Surrogate-model predictions

- R3̄m Ge₄As₂Te₇(0001) with a R3̄ MgPSe₃(0001) overlayer: surrogate r²SCAN+rVV10 ideal work of separation (W_sep) 0.2 J/m²
- I4̄ Ni₃P(100) with a Fm3̄m YP(100) overlayer: surrogate r²SCAN+rVV10 ideal work of separation (W_sep) 2.3 J/m²